These calculated values have been blurred a little, so none is exact.

Evaluating the impurity segregation energy (interface minus bulk Al₀.₂₅Ga₀.₇₅N) for Sb_N at the Al₀.₂₅Ga₀.₇₅N/GaN(0001) interface (areal density 0.71 × 10¹⁴ cm⁻²) with approximate r2SCAN meta-GGA gives -0.45 eV.
Within the approximate r2SCAN+rVV10 with HSE06 band edges approximation, the conduction band offset of Ba₂MgWO₆ with respect to SnSe₂ for cubic Ba₂MgWO₆(111) deposited on trigonal SnSe₂(0001) takes the value about 3.16 eV.
We report the approximate HSE06 hybrid DFT partition energy E_part (in In₀.₂₅Ga₀.₇₅As − in GaAs) for interfacial Be occupying Ga or In lattice sites in the In₀.₂₅Ga₀.₇₅As/GaAs(001) heterostructure (areal density 1.56 × 10¹⁴ cm⁻²) as about -0.1 eV.
The approximate LDA (Quantum ESPRESSO, on a learned potential's structure, mesh ang: 48) mean segregation energy ΔE_seg per point defect for the O-doped Cu Σ11(113) GB (interstitial site 1) is about -0.8 eV.
For O on N's site next to P on Si's site in β-Si3N4 (P63/m) (remark: some electrons of O_N–P_Si(-4) may be the host's own; O_N–P_Si(-4) may not be converged), the approximate r2SCAN meta-GGA metastable (3−/4−) CTL above the VBM is about 4.7 eV.
Note on hexagonal Ru(10-10) on tetragonal Ni₃P(110): separation work with approximate r2SCAN+rVV10 is about 4.25 J/m^2.
Evaluating the E_F − E_v at the interface for NbC(100)/1L-HfS₂ (remark: this method failed a lab check: a barrier's change between two contacts, against spectra) with approximate r2SCAN+rVV10 with HSE06 band edges gives 1.70 eV.
The value we adopt for the approximate HSE06+SOC valence band offset of In₀.₂₅Al₀.₇₅As₀.₆₈₇₅Sb₀.₃₁₂₅ with respect to In₀.₂₅Ga₀.₇₅As of In₀.₂₅Al₀.₇₅As₀.₆₈₇₅Sb₀.₃₁₂₅/InₓGa₁₋ₓAs (x = 0.25) (substrate: InP(001)) is -0.01 eV.
The approximate r2SCAN meta-GGA value of the energy barrier for three-dimensional migration for diffusion of arsenic-site phosphorus via arsenic vacancies in aluminum arsenide (AlAs) (q = -1) is 1.9 eV.
Turning to interfacial Sb occupying As or P lattice sites in the In₀.₅Ga₀.₅As/InP(001) heterostructure (areal density 0.72 × 10¹⁴ cm⁻²), the approximate r2SCAN meta-GGA impurity segregation energy (interface minus bulk In₀.₅Ga₀.₅As) amounts to about 0.0 eV.
The approximate r2SCAN meta-GGA ideal work of separation with unrelaxed surfaces for a-ZrO₂ with a crystalline Mo₃Pt metal gate, with 4.5 interfacial O atoms per nm² (remark: a learned potential made the glass) is 3.58 J/m^2.
The entry for P_As at the AlAs/GaAs(001) interface (areal density 0.78 × 10¹⁴ cm⁻²) records the approximate r2SCAN meta-GGA band offset shift (AlAs − GaAs) as 0.02 eV.
